Surrogate-model predictions

[surrogate DFT-HSE06] 4H-SiC in P63mc, Cl on C's site next to interstitial Cr (remark: shallow levels aren't counted): E(+1/0) - E_VBM = 2.44 eV
[ML-DFT-HSE06] θ-aluminum(III) oxide, defect pair of a Na interstitial defect and a C interstitial defect (remark: shallow levels aren't counted): E(+2/+1) - E_VBM = 2.51 eV
[estimated DFT-HSE06] zinc-blende GaAs in F-43m, Ag on Ga's site next to P on Ga's site (remark: shallow levels aren't counted): E(+1/0) - E_VBM = 0.12 eV
[ML-predicted DFT-HSE06] monoclinic ZrO2 in P21/c, Ga on O's site next to Hf on Zr's site (remark: shallow levels aren't counted): E(+3/+1) - E_VBM = 2.76 eV
[surrogate DFT-HSE06] alpha-quartz germanium(IV) oxide, defect pair of a H interstitial defect and Te replacing O (remark: shallow levels aren't counted): E(+4/+3) - E_VBM = 0.15 eV
[estimated DFT-HSE06] 2H-MoS2 in P63/mmc, F on S's site next to Se on S's site (remark: shallow levels aren't counted): acceptor ionization energy (0/−1) = 1.31 eV
[ML-DFT-HSE06] m-hafnium(IV) oxide, defect pair of P replacing O and Nb replacing Hf (remark: shallow levels aren't counted): E(−1/−2) - E_VBM = 4.77 eV
[ML-predicted DFT-HSE06] bromellite (beryllium monoxide), defect pair of Zn replacing Be and Si replacing O (remark: shallow levels aren't counted): E(+1/0) - E_VBM = 3.45 eV
[estimated DFT-HSE06] wurtzite zinc monoxide, defect pair of Ti replacing Zn and Sn replacing Zn (remark: shallow levels aren't counted): E(+4/+2) - E_VBM = 1.47 eV
[ML-DFT-HSE06] zinc-blende ZnSe in F-43m, Te on Se's site next to interstitial Cl (remark: shallow levels aren't counted): acceptor ionization energy (0/−1) = 0.81 eV
[ML-estimated DFT-HSE06] MgO (magnesium monoxide) in Fm-3m, defect pair of a Cr interstitial defect and an O vacancy (remark: shallow levels aren't counted): E(+3/+2) - E_VBM = 2.29 eV
[ML-estimated DFT-HSE06] bixbyite diindium trioxide in Ia-3, defect pair of Ta replacing In and N replacing O (remark: shallow levels aren't counted): E(+5/+3) - E_VBM = 0.65 eV
[ML-estimated DFT-HSE06] InGaZnO4 (indium gallium zinc oxide) in P2/m, defect pair of Ge replacing Zn and Be replacing In, compositionally ordered alloy (remark: shallow levels aren't counted): E(+2/+1) - E_VBM = 0.19 eV